| Crystal | Space group | Case | Theory | Result |
|---|---|---|---|---|
| KBC₄N₄ | I4₁/a, No. 88 | - | ML-DFT-r2SCAN | vibrational Helmholtz free energy at 200 K 97.1 meV atom⁻¹ |
| BaMnI4 | P212121 | - | ML-DFT-HSE06 | estimated lowest direct bandgap 4.05 eV |
| K₂Mg₂Se₂Co | C2/m, No. 12 | - | ML-r2SCAN+rVV10 | estimated lowest direct bandgap 0.86 eV |
| HfSnS3 | Pnma | at 300 K | ML-r2SCAN+rVV10 | median heat-carrier speed 1.68 km/s |
| Zn₂CuGeS₄ | I4̄2m, No. 121 | - | ML-DFT-r2SCAN | interband imaginary permittivity ε″ at 1.25 eV 1.73 |
| Ga₂SrF₈ | C2, No. 5 | - | ML-DFT-r2SCAN | largest piezoelectric energy harvesting (PEH) figure of merit 5.23 GPa |
| Hg₃W₂SO₄F₁₀ | Fdd2, No. 43 | - | ML-DFT-HSE06 | estimated minimum direct band gap with spin-orbit coupling 3.49 eV |
| Sc12Sn2Ge4Te3Se3 | P21/m | - | ML-r2SCAN+rVV10 | root mean square (RMS) electron velocity on the Fermi surface 4.17 ×10⁵ m/s |